These calculated values have been blurred a little, so none is exact

Crystal; Space group; Case; Method; Result
HfO2 (hafnium oxide); Pca21; silicon–vacancy complex (SiHf–VO); approximate HSE06 hybrid DFT; Eb for (Si_Hf-V_O)^2- from Si_Hf^2- + V_O^0 (> 0 is attractive) 0.59 eV
m-ZrO2; -; calcium–niobium complex (CaZr–NbZr); approximate HSE06 hybrid DFT; Eb for (Ca_Zr-Nb_Zr)^1- from Ca_Zr^2- + Nb_Zr^1+ (> 0 is attractive) 0.53 eV